# Machine-learning estimates for real and hypothetical materials

We ran ML-HSE06 + SOC on the InAsP (31.25% P)/In0.875Al0.125As0.875Sb0.125 heterojunction, strained to InAs0.75P0.25 (110) (remark: this method failed a lab check) and found that its valence band offset Ev(InAs0.6875P0.3125) − Ev(In0.875Al0.125As0.875Sb0.125) is -0.23 eV.

We ran ML-HSE06 + SOC on the InAlAs (81.25% In)/InAlAs (68.75% In) heterojunction, strained to GaSb (001) (remark: this method failed a lab check) and found that its valence band offset Ev(In0.8125Al0.1875As) − Ev(In0.6875Al0.3125As) is 0.01 eV.

When In0.125Al0.25Ga0.625As/In0.75Al0.125Ga0.125As0.8125Sb0.1875 on GaSb(001) is calculated with ML-HSE06 + SOC (remark: this method failed a lab check), the valence band offset Ev(In0.125Al0.25Ga0.625As) − Ev(In0.75Al0.125Ga0.125As0.8125Sb0.1875) is 0.05 eV.

We ran ML-HSE06 + SOC on the Zn0.9375Cd0.0625S0.6875Te0.3125/InAlAs (12.5% In) heterojunction, strained to GaAs (001) (remark: this method failed a lab check) and found that its valence band offset Ev(Zn0.9375Cd0.0625S0.6875Te0.3125) − Ev(In0.125Al0.875As) is -0.21 eV.